Surrogate-model predictions

{"compound": "monoclinic HfO2", "space_group": "P21/c", "system": "N on O's site next to interstitial K", "method": "ML-predicted HSE06", "E_bind (neutral pair from neutral constituents, positive = bound) [eV]": 4.36}
{"compound": "theta-Al2O3", "space_group": "C2/m", "system": "complex of an Al vacancy and a vanadium interstitial defect", "method": "estimated HSE06", "E_bind ((V_Al–vanadium_i)[1−] formed from V_Al[3−] + vanadium_i[2+], positive = bound) [eV]": 4.37}
{"compound": "4H-SiC", "system": "complex of a C vacancy and a F interstitial defect", "method": "surrogate HSE06", "E_bind (Fermi energy at the conduction band edge, positive = bound) [eV]": 1.15}